Surrogate-model predictions (not first-principles results):

We ran ML-DFT-r2SCAN on In2La3Sr in Pmc2_1, No. 26 and found that its optical absorption per unit volume of a small spherical particle in water between 400 and 700 nm is 20.2 μm²/μm³.

When B5MgO10Sc in P2_1/c, No. 14 is calculated with ML-DFT-r2SCAN, the 44 component of the elastic stiffness tensor in Voigt notation is 89.8 GPa.